Surrogate-model predictions

## 4H-carborundum (P6₃mc), vacancy-mediated zirconium diffusion on the silicon sublattice, q=0
ML-estimated r2SCAN results
migration barrier: 4.79 eV

## orthorhombic hafnium dioxide (HfO₂) (Pca2₁), pair made of a substitutional boron impurity at the hafnium site and a substitutional lithium impurity at the hafnium site
ML-predicted HSE06 results
binding energy E_b for B_Hf³⁻ + Li_Hf³⁻ ⇌ (B_Hf-Li_Hf)⁶⁻ (isolated defects minus complex): -0.85 eV

## elemental silicon (Si), pair made of oxygen in an interstitial position and oxygen in an interstitial position
ML-estimated HSE06 results
binding energy E_b for neutral pair from neutral constituents (isolated defects minus complex): 0.64 eV

## monoclinic zirconium oxide (P2₁/c), zinc diffusing interstitially, q=+2
ML-estimated r2SCAN results
migration barrier: 2.22 eV

## gallium(III) nitride (GaN), pair made of a substitutional yttrium impurity at the gallium site and the nitrogen self-interstitial
surrogate HSE06 results
binding energy E_b for Y_Ga⁰ + Nᵢ³⁺ ⇌ (Y_Ga-Nᵢ)³⁺ (isolated defects minus complex): 0.23 eV